Surrogate-model predictions for possibly hypothetical materials (not simulated directly):

When CeCo12B6 (#166) is calculated with ML-r2SCAN meta-GGA, the predicted bandgap energy is 0.0 eV.

When Sr5Cu6P2S12 (#190) is calculated with ML-r2SCAN meta-GGA, the high-frequency dielectric constant ε_∞ (r2SCAN) is 6.2.